Task: estimate the ML-r2SCAN with HSE06 band edges result for As at the O position in PrInO3 perovskite (at the chemical potential limit most favorable to the defect) (remark: further charges may be stable).
Answer: formation energy with Fermi level in mid gap 3.94 eV

Q: What does ML-DFT-HSE06 give for the (010) surface of LaCaW2O8 [P-1] (from the bulk band edges)?
A: The ionization potential is 4.43 eV.